These calculated values have been blurred a little, so none is exact

Calculations on a nearest-neighbor pair of a Ga vacancy and Al in place of one Ga atom in wurtzite GaN with approximate HSE06 yield a location of ε(0/-1) above the valence band edge of 1.16 eV.
With approximate HSE06, we obtain for the Al_Hf-Y_Hf complex in polar orthorhombic HfO2 in Pca21 (remark: the host may rearrange around Al_Hf–Y_Hf(+2); the host may rearrange around Al_Hf–Y_Hf(+1)) a transition level above valence band (+2/+1) of 0.04 eV.